Surrogate-model predictions

P6/mmm BaAg5(11-21) on Fm-3m Ag(111) by estimated r2SCAN+rVV10 -> work of separation 1.8 J m-2
orthorhombic Ca₂SiO₄ (100)/tetragonal BaTe₂ (112) interface by estimated r2SCAN+rVV10 -> work of separation 1.1 J m-2
cubic Mo₃Ga (110)/trigonal Ta₂C (101̄0) interface by estimated r2SCAN+rVV10 -> work of separation 5.6 J m-2
Pm-3m TmMg(100) on I4/mcm Ta2Si(112) by estimated r2SCAN+rVV10 -> work of separation 3.2 J m-2
Fm-3m ScSe(100) on Fd-3m YIr2(111) by estimated r2SCAN+rVV10 -> work of separation 2.3 J m-2
P4/mmm CuAu(001) on Cmcm Sr3Sn2O7(100) by estimated r2SCAN+rVV10 (remark: this method failed a lab check: work of separation) -> work of separation 1.2 J m-2
cubic VN (100)/tetragonal NdOBr (001) interface by estimated r2SCAN+rVV10 (remark: this method failed a lab check: work of separation) -> work of separation 0.4 J m-2
hexagonal PbI₂ (0001)/rhombohedral MgAl₂Se₄ (0001) interface by estimated r2SCAN+rVV10 -> work of separation 0.2 J m-2
face-centered cubic Ni (110)/tetragonal AlGaAs₂ (112) [zincblende (110)] interface by estimated r2SCAN+rVV10 (remark: this method failed a lab check: work of separation) -> work of separation 2.6 J m-2
cubic Ir (110)/B2 LiTl (100) interface by estimated r2SCAN+rVV10 -> work of separation 3.3 J m-2
α-Co₂Si (001)/hexagonal Sc₂O₂S (0001) interface by estimated r2SCAN+rVV10 (remark: this method failed a lab check: work of separation) -> work of separation 1 J m-2
tetragonal Mo₅Si₃ (100)/tetragonal AgTaF₆ (001) interface by estimated r2SCAN+rVV10 (remark: this method failed a lab check: work of separation) -> work of separation 1.6 J m-2
Ce (111)/diamond-type C (111) interface by estimated r2SCAN+rVV10 (remark: this method failed its lab check) -> work of separation 2.2 J m-2
cubic LuRh₂ (100)/orthorhombic Rh₂O₃ (100) interface by estimated r2SCAN+rVV10 (remark: this method failed a lab check: work of separation) -> work of separation 3.8 J m-2
I-42m Zr3GeO8(101) on Pbca HfO2(011) by estimated r2SCAN+rVV10 -> work of separation 3.5 J m-2
CuAu-type NbIr (100)/cubic ZnSe (100) interface by estimated r2SCAN+rVV10 (remark: this method failed a lab check: work of separation) -> work of separation 2.3 J m-2
orthorhombic YSi (010)/fcc Cu (111) interface by estimated r2SCAN+rVV10 -> work of separation 2.4 J m-2
Fd-3m YPt2(111) on Cmcm InBr(010) by estimated r2SCAN+rVV10 (remark: this method failed a lab check: work of separation) -> work of separation 1.5 J m-2
orthorhombic CrB (111)/orthorhombic YSi (010) interface by estimated r2SCAN+rVV10 -> work of separation 2.5 J m-2
hexagonal TiB₂ (101̄1)/trigonal MgI₂ (0001) interface by estimated r2SCAN+rVV10 (remark: this method failed a lab check: work of separation) -> work of separation 0.3 J m-2
Pm-3m MgPd(100) on P4/nmm SrHBr(001) by estimated r2SCAN+rVV10 (remark: this method failed a lab check: work of separation) -> work of separation 0.6 J m-2
P63/mmc MoSe2(0001) on R-3m NaInS2(10-11) by estimated r2SCAN+rVV10 -> work of separation 0.3 J m-2
NaCl-type ThSe (100)/NaCl-type LiH (100) interface by estimated r2SCAN+rVV10 (remark: this method failed a lab check: work of separation) -> work of separation 0.3 J m-2
P6/mmm LaGa2(0001) on F-43m BeSe(111)A by estimated r2SCAN+rVV10 (remark: this method failed a lab check: work of separation) -> work of separation 1.8 J m-2